Q: What does an ML model of the study of adsorption in HSE06 (starting from r²SCAN's structures) give for the (010) surface of MgTiO$_{3}$ (magnesium titanium oxide) in Amm2?
A: The adsorption energy E$_{ads}$ of O at the HSE06 level is 2.91 eV.

Q: What does ML-r²SCAN+rVV10 give for a film of Mo(110) on VNi$_{3}$(112), coincidence cell 4 (remark: this method failed a lab check)?
A: The W$_{sep}$ is 5.51 J m-2.

Q: What does ML-r²SCAN+U give for Ca and Fe on each other's sites in CaFe3O(AsO4)3 in P21/m (charge: 0)?
A: The energy cost of swapping two nearby atoms is 2.03 eV.

Task: estimate the ML-DFT (r2SCAN) result for a Lu$_{3}$Re/a-Al$_{2}$O$_{3}$ gate stack (remark: a learned potential made the glass; this method failed a lab check).
Answer: effective gate work function φ$_{m}$,eff 3.36 eV

Task: estimate the ML-r²SCAN+rVV10 result for amorphous Sb22As13Se65 (remark: a learned potential made the glass).
Answer: formation energy per atom (E$_{form}$) -0.09 eV atom⁻¹

Q: What does ML-r²SCAN+D3 give for a-GeSiAsSeS (atomic ratio Ge:Si:As:Se:S = 29:14:11:25:21) (remark: a learned potential made the glass)?
A: The predicted energy gap excluding band tails is 1.63 eV.

Task: estimate the ML-r²SCAN+rVV10 result for a-Al$_{28}$La$_{8.8}$Ga$_{3.2}$O$_{60}$ (remark: a learned potential made the glass).
Answer: formation energy per atom (E$_{form}$) -3.27 eV atom⁻¹

Q: What does ML-r²SCAN+rVV10 with HSE06 band edges give for the CuAu(101)/BaF$_{2}$(111) interface?
A: The electron Schottky barrier is 3.85 eV.

Task: estimate the ML-r²SCAN+U+rVV10 result for Ba2 Mn1 O7 Si2 in P4$_{2}$/mnm.
Answer: formation enthalpy -3.16 eV atom⁻¹

Q: What does ML-r²SCAN+rVV10 give for LiSnSe$_{2}$ (lithium tin selenide) in R$\bar{3}$m?
A: The formation enthalpy is -0.79 eV atom⁻¹.

Task: estimate the ML-r²SCAN+rVV10 with HSE06 band edges result for Ru(0001) on PbO(001) (litharge structure).
Answer: electron Schottky barrier 0.62 eV

Q: What does ML-r²SCAN+rVV10 give for the (101) surface of Ti$_{2}$AlO (titanium aluminum oxide) in Cmcm?
A: The E$_{vac}$ − E$_{F}$ is 3.83 eV.